ML estimates for real and hypothetical materials (not first-principles results).

When Ra$_2$PtCu$_3$Ge$_4$ (P4/mmm) is calculated with ML-DFT-r2SCAN, the plasma frequency is 4.6 eV. When Y4CSb2 (I4/mmm) is calculated with ML-r2SCAN, from the Fermi surface, the mean plasma frequency is 3.0 eV. When Ti$_3$Ag (I4/mmm) is calculated with ML-r2SCAN, from the Fermi surface, the mean plasma frequency is 2.7 eV. When Tm$_3$Fe$_4$Ga$_4$ (Immm) is calculated with ML-DFT-r2SCAN, the plasma frequency is 2.4 eV. We ran ML-DFT-r2SCAN on La$_2$Pd$_4$Sb$_3$P (P$\bar{4}$m2) and found that its plasma frequency is 3.6 eV. When Sr$_9$Sc$_2$Zn$_6$Ni$_6$P$_{13}$ (Cmmm) is calculated with ML-DFT-r2SCAN, the plasma frequency is 1.9 eV. When Cs3Ag2HgCl9 (P-3m1) is calculated with ML-r2SCAN+rVV10, the plasma frequency is 2.0 eV. We ran ML-DFT-r2SCAN on Y$_5$MgMn$_2$P$_9$ (C2/m) and found that its plasma frequency is 2.2 eV. When Hf$_6$TcFe$_5$ (Ama2) is calculated with ML-DFT-r2SCAN, the plasma frequency is 2.9 eV. We ran ML-DFT-r2SCAN on Sr3Ag2In7 (R-3m) and found that its plasma frequency is 4.9 eV. When Sc$_6$CoCuP$_2$ (R3) is calculated with ML-DFT-r2SCAN, the plasma frequency is 1.4 eV. When TaTi4Cu5Sn2Pd4 (Pmma) is calculated with ML-DFT-r2SCAN, the plasma frequency is 2.5 eV. We ran ML-DFT-r2SCAN on LaY$_2$Zn$_4$BRu$_2$ (P4/mmm) and found that its plasma frequency is 3.6 eV. We ran ML-DFT-r2SCAN on Ta$_3$Al$_5$Ni$_{12}$Rh$_{10}$ (P$\bar{1}$) and found that its plasma frequency is 2.3 eV. We ran ML-DFT-r2SCAN on Y$_2$Mg$_{17}$VSn (I4mm) and found that its plasma frequency is 2.9 eV. When TaIr$_5$ (Cmmm) is calculated with ML-r2SCAN, from the Fermi surface, the mean plasma frequency is 5.4 eV. We ran ML-DFT-r2SCAN on TaNb12Ir3 (Pmmm) and found that its plasma frequency is 3.3 eV. We ran ML-DFT-r2SCAN on ZrFe$_2$Cu (I4/mmm) and found that its plasma frequency is 4.2 eV. We ran ML-DFT-r2SCAN on ZrPdAu2 (Pmmn) and found that its plasma frequency is 4.2 eV. We ran ML-r2SCAN+U on Ag$_2$RhF$_6$ (P4$_2$/mnm) and found that its plasma frequency is 0.8 eV. We ran ML-DFT-r2SCAN on Al3Zn6Ni8Au (Cm) and found that its plasma frequency is 5.4 eV. We ran ML-DFT-r2SCAN on Cu$_6$Pt$_2$Sn (Immm) and found that its plasma frequency is 5.5 eV. When La$_4$MgRu$_2$ (P1) is calculated with ML-DFT-r2SCAN, the plasma frequency is 1.3 eV. When ZrRh$_3$Ge$_2$ (P2$_1$/m) is calculated with ML-DFT-r2SCAN, the plasma frequency is 2.6 eV.